Compound, Theory, Remark, Young's modulus (Y) [GPa]
"melt-quenched amorphous B₂O₃-SiO₂-GeO₂-In₂O₃ (29.6 mol% SiO₂, 29.6 mol% GeO₂ and 2.8 mol% In₂O₃, balance B₂O₃)", ML-r²SCAN+rVV10, a learned potential made the glass, 36.5
melt-quenched amorphous Ge₆Sb₁₅Se₇₉, ML-r²SCAN+rVV10, a learned potential made the glass, 15.2
melt-quenched amorphous Cu₄₅H₂₀Ti₃₅ (ρ = 2.405 g/cm³), ML-r²SCAN+rVV10, a learned potential made the glass, 135
amorphous Ni72La16Si12 oxide, ML-r²SCAN+rVV10, a learned potential made the glass, 90